| Formula | Space group | System | Method | Remark | Result |
|---|---|---|---|---|---|
| GaAlN2 | I-42d | Si on Al's site | ML-hybrid DFT (HSE06) | further charges may be stable | transition level above valence band (0/-1) 4.4 eV |
| tetragonal Ge2 La1 Mg1 Ru1 | #119 | (103)-oriented surface | ML-DFT (r2SCAN) | - | surface energy 1.1 J/m² |
| trigonal Ag4 Ca2 O12 Sn1 Ti4 | #147 | - | ML-r2SCAN+U | - | predicted band gap 0.0 eV |
| hexagonal Ba1 Ca3 Sr7 Te11 | #194 | - | ML-r2SCAN+rVV10 | - | shear modulus 23 GPa |
| triclinic Mg4 O24 Zn2 Zr9 | #2 | - | ML-r2SCANh | without LO-TO splitting | highest zone-center phonon 747 cm⁻¹ |
| tetragonal Mg3 Pd12 Ti1 | #123 | - | ML-DFT (r2SCAN) | - | bulk modulus 154 GPa |
| monoclinic Be20 Pd1 Se21 | #12 | - | ML-hybrid DFT (HSE06) | - | predicted band gap 1.3 eV |
| ZnO–Al$_x$Ga$_{1-x}$N (x = 0.5625) heterointerface (substrate: Al$_{0.1875}$Ga$_{0.8125}$N(0001)) | - | - | ML-HSE06+SOC | this method failed a lab check | electron barrier from the first layer into the second 1.1 eV |
| a-B$_{45}$C$_{28}$H$_{14}$N$_{13}$ (ρ = 3.148 g/cm³) | - | - | ML-r2SCAN+rVV10 | a learned potential made the glass | Young's modulus 608 GPa |
| stack with a mixed oxide of gallium (75%) and europium (25%) between amorphous SiO$_2$ and amorphous HfO$_2$ | - | - | ML-DFT (r2SCAN) | a learned potential made the glass; this method failed a lab check; the HfO2 is largely crystalline | threshold shift -0.05 V |
| cubic Al1 Li3 Pt4 | #229 | - | ML-DFT (r2SCAN) | - | phonon-limited resistivity at 300 K 5 μΩ cm |
| a-Y$_2$O$_3$–SiO$_2$–TiO$_2$ (30.7 mol% Y$_2$O$_3$, 54.9 mol% SiO$_2$, 14.4 mol% TiO$_2$) | - | - | an ML model of a learned potential | - | density 3.9 g/cm³ |
| SrLa4Ir11 | P2/m | (001) surface | ML-DFT (r2SCAN) | - | surface energy 1.4 J/m² |
| Y4Ga3Fe3Cu2 | P3m1 | - | ML-DFT (r2SCAN) | - | predicted band gap 0.0 eV |
| a-HfO$_2$–La$_2$O$_3$–Al$_2$O$_3$ (94.7 mol% HfO$_2$, 3.2 mol% La$_2$O$_3$, 2.1 mol% Al$_2$O$_3$) | - | - | ML-r2SCAN+rVV10 | a learned potential made the glass | Young's modulus 145 GPa |
| a-Bi$_2$O$_3$–B$_2$O$_3$ (87 mol% Bi$_2$O$_3$, 13 mol% B$_2$O$_3$) | - | - | ML-r2SCAN+rVV10 | a learned potential made the glass | Young's modulus 41 GPa |